Compound  Symmetry  Case  Method  Electron affinity [eV]
Ba9Ra3Sb8O32(11-1) surface  C2  from the bulk band edges  ML-r2SCAN meta-GGA  2.34
Cd2Mn3O8(10-1) surface  C2/m  from the bulk band edges  ML-r2SCAN+U  4.92
Hf2Ni8PdO14(001) surface  P-1  from the bulk band edges  ML-r2SCAN+U  4.03
RbNaTlBi(11-20) surface  R3m  from the bulk band edges  ML-HSE06 hybrid DFT  2.43
Cu3TiO5  I4/mcm  (100) surface, from the bulk band edges  ML-r2SCAN meta-GGA  5.02
YAgZrSe4  Imma  (011) surface, from the bulk band edges  ML-r2SCAN meta-GGA  3.98
Cs2MgCd(CN)6(110) surface  Fm-3m  from the bulk band edges  ML-r2SCAN meta-GGA  2.40
NaCdSb(100) surface  Pnma  from the bulk band edges  ML-HSE06 hybrid DFT  2.42